These calculated values have been blurred a little, so none is exact.

In the approximate r2SCAN+rVV10 with HSE06 band edges description of the RbDyS2(10-11) [R-3m]/SnO2(100) [P4_2/mnm] heterojunction (remark: 4f levels left out), the CBO (RbDyS2 relative to SnO2) is about 2.56 eV.
Note that the approximate r2SCAN+rVV10 with HSE06 band edges CBO (Na2Se relative to CdSiAs2) for Fm-3m Na2Se(111) on I-42d CdSiAs2(110) is 0.98 eV.
Within the approximate r2SCAN+rVV10 with HSE06 band edges approximation, the CBO (BPO4 relative to InSb) for the BPO4(100) [I-4]/InSb(100) [F-43m] heterojunction takes the value 1.8 eV.
The value we adopt for the approximate r2SCAN+rVV10 with HSE06 band edges CBO (V2O5 relative to MgGeAs2) of the V2O5(001) [P2_1/m]/MgGeAs2(100) [I-42d] heterojunction is -1.0 eV.
What does approximate r2SCAN+rVV10 with HSE06 band edges give for the CBO (Hg2GeSe4 relative to Ba3As2O8) of I-4 Hg2GeSe4(001) on R-3m Ba3As2O8(01-15)? about -2.89 eV.
Note that the approximate r2SCAN+rVV10 with HSE06 band edges CBO (ZnSe relative to AlGaN2) for the ZnSe(110) [F-43m]/AlGaN2(100) [Pmc2_1] [wurtzite (11-20)] heterojunction is about -1.15 eV.
Approximate r2SCAN+rVV10 with HSE06 band edges CBO (HgCdO2 relative to AlGaAs2) for the HgCdO2(11-1) [C2/m]/AlGaAs2(100) [P-4m2] [zincblende (110)] heterojunction: -1.46 eV.
According to approximate r2SCAN+rVV10 with HSE06 band edges, the CBO (Nd2O3 relative to Ag2SiS3) for the Nd2O3(0001) [P-3m1]/Ag2SiS3(10-1) [P2_1/c] heterojunction (remark: 4f levels left out) equals 2.4 eV.
Modelling I-42d SiO2(001) on P-4m2 CdZnTe2(100) [zincblende (110)] with approximate r2SCAN+rVV10 with HSE06 band edges, one finds that the CBO (SiO2 relative to CdZnTe2) is 2.46 eV.
Entry for the Si3N4(11-20) [P6_3/m]/InGaO3(0001) [P6_3/mmc] heterojunction: approximate r2SCAN+rVV10 with HSE06 band edges CBO (Si3N4 relative to InGaO3) = 2.05 eV.
Going by approximate r2SCAN+rVV10 with HSE06 band edges, the CBO (BaBr2 relative to GeO2) for the BaBr2(001) [Pnma]/GeO2(10-10) [P3_121] heterojunction should be 2.08 eV.
Approximate r2SCAN+rVV10 with HSE06 band edges | the TaRuSb(110) [F-43m]/Si(110) [Fd-3m] heterojunction | CBO (TaRuSb relative to Si) | -0.6 eV
Going by approximate r2SCAN+rVV10 with HSE06 band edges, the CBO (HfS2 relative to Si2N2O) for the HfS2(0001) [P-3m1]/Si2N2O(110) [Cmc2_1] heterojunction should be about -4.29 eV.
[approximate r2SCAN+rVV10 with HSE06 band edges] The CBO (PbTiO3 relative to BaZrO3) for P4mm PbTiO3(100) on Pm-3m BaZrO3(110) is about -0.7 eV.
As for the In2O3(100) [Ia-3]/Si2N2O(110) [Cmc2_1] heterojunction, the CBO (In2O3 relative to Si2N2O) with approximate r2SCAN+rVV10 with HSE06 band edges comes out at -5.16 eV.
With exchange and correlation described by approximate r2SCAN+rVV10 with HSE06 band edges, the CBO (V2O5 relative to CrGeTe3) for the V2O5(001) [P2_1/m]/CrGeTe3(0001) [R-3] heterojunction is -0.28 eV.
